{"formula": "monocalcium aluminate", "sg": "P21, monoclinic", "case": "point defect O_i", "xc": "ML-hybrid DFT (HSE06)", "remark": "further charges may be stable", "(1+/0) level relative to the valence band maximum [eV]": 0.70}
{"formula": "AlMg electrode on amorphous ZrO2", "xc": "ML-DFT (r2SCAN)", "remark": "a learned potential made the glass", "ideal work of separation with unrelaxed surfaces [J/m²]": 2.01}
{"formula": "Co3OF5", "sg": "Pmn21, orthorhombic", "xc": "ML-r2SCAN+U", "effective mass of holes [m_e]": 16.5}
{"formula": "Ga0.875In0.125As/Ga0.8125In0.1875As interface on GaAs(001)", "xc": "ML-HSE06 + SOC", "remark": "this method failed a lab check", "conduction band discontinuity ΔEc (positive if higher in In0.1875Ga0.8125As) [eV]": -0.05}
{"formula": "Sc5NS4", "sg": "I4/mmm, tetragonal", "xc": "ML-DFT (PBEsol)", "room-temperature resistivity [μΩ·cm]": 33.5}
{"formula": "amorphous SiO2/HfO2 with an oxide layer of 75% La and 25% Tl", "xc": "ML-DFT (r2SCAN)", "remark": "a learned potential made the glass; this method failed a lab check; the HfO2 is largely crystalline", "threshold voltage shift ΔVth [V]": -0.785}
{"formula": "YLa electrode on amorphous Al2O3", "xc": "ML-DFT (r2SCAN)", "remark": "a learned potential made the glass; this method failed a lab check", "effective work function (EWF) [eV]": 3.44}
{"formula": "GaAl7Sb8", "sg": "P3m1, trigonal", "xc": "ML-hybrid DFT (HSE06)", "estimated bandgap [eV]": 1.29}